Estimated by a model fitted to DFT

Compound	Method	Interfacial work of separation [J m-2]
Mo₃Si (100)/Nb₃Si₂ (100)	estimated r2SCAN+rVV10	4.66